Machine-learning estimates, not calculations

Task: estimate the estimated HSE06 result for the nearest-neighbour pair of the B_Si substitutional defect and Cl on the O sublattice in Si2N2O [Cmc21].
Answer: binding energy of the complex formed via B_Si(-1) + Cl_O(-1) → B_Si–Cl_O(-2) -0.2 eV

Q: What does ML-HSE06 give for Nb on the Al site beside Hf replacing an Al atom in α-Al2O3 [R-3c] (remark: shallow levels aren't counted)?
A: The -1/-2 level relative to the VBM is 7.49 eV.

Task: estimate the ML-predicted HSE06 result for N on the O site paired with Y replacing a Hf atom in HfZrO4 [Pc] (an ordered alloy).
Answer: binding energy of the complex formed via N_O(+1) + Y_Hf(-1) → N_O–Y_Hf(0) 0.23 eV

Task: estimate the surrogate r2SCAN result for interstitial C diffusion in GeO2 [P42/mnm] (rutile, charge +4).
Answer: diffusion barrier 1.23 eV

Q: What does estimated HSE06 give for the Mn_Ga-P_N pair in wurtzite GaN [P63mc] (remark: shallow levels aren't counted)?
A: The E_C − ε(+1/0) is 2.17 eV.

Q: What does ML-estimated HSE06 give for Te on the O sublattice paired with the N_O substitutional defect at nearest-neighbour distance in HfSiO4 [I41/amd] (remark: shallow levels aren't counted)?
A: The E(+2/+1) − E_VBM is 1.9 eV.

Task: estimate the ML-predicted HSE06 result for O at a C site next to a Cu_i interstitial in 3C-SiC (remark: shallow levels aren't counted).
Answer: position of the +3/+1 level above the VBM 0.63 eV

Task: estimate the estimated HSE06 result for Ca at a W site next to Zn at a W site in bulk 2H-WS2.
Answer: binding energy for all-neutral constituents 1.41 eV

Task: estimate the ML-estimated HSE06 result for Ga on Al's site next to interstitial N in rhombohedral LaAlO3 (remark: shallow levels aren't counted).
Answer: thermodynamic 0/-1 level above the valence band 2.65 eV

Q: What does estimated HSE06 give for a complex of Se replacing a N atom and substitutional Ta on the B sublattice in cubic BN?
A: The pair binding energy at total charge +1 is 0.75 eV.

Task: estimate the ML-predicted HSE06 result for a Fe_i interstitial paired with a H_i interstitial in InGaZnO4 [P2/m] (an ordered alloy).
Answer: binding energy of the complex formed via Fe_i(+2) + H_i(+1) → Fe_i–H_i(+3) -0.43 eV

Q: What does ML-predicted HSE06 give for a complex of phosphorus substituting for tellurium and an oxygen atom at an interstitial site in zinc-blende CdTe [F-43m]?
A: The energy gain upon P_Te(-1) + O_i(0) → P_Te–O_i(-1) is 0.44 eV.

Q: What does ML-predicted HSE06 give for Cu on Si's site next to interstitial O in alpha-quartz SiO2 (remark: shallow levels aren't counted)?
A: The transition level above valence band (-2/-3) is 5.76 eV.

Q: What does estimated HSE06 give for Lu on Ga's site next to Si on Ga's site in β-Ga2O3?
A: The pair binding energy at total charge +1 is 0.08 eV.

Task: estimate the ML-predicted HSE06 result for a single N atom replacing P immediately neighbouring As at a site normally held by In in zinc-blende InP [F-43m].
Answer: binding energy for As_In(+1) + N_P(0) → As_In–N_P(+1) 0.28 eV

Task: estimate the ML-r2SCAN result for the La_Co–V_Co complex in fluorite-type CoSi2.
Answer: activation energy for migration 2.81 eV